{"formula": "amorphous B78P13Al9 oxide", "xc": "ML-r²SCAN+rVV10", "remark": "a learned potential made the glass", "formation energy E_f [eV/atom]": -2.55}
{"formula": "β-BiTaO₄", "xc": "ML-DFT-r2SCAN", "direction-averaged phonon thermal conductivity of the isotopically pure crystal at room temperature from the Boltzmann transport equation with r2SCAN [W m-1 K-1]": 1.91}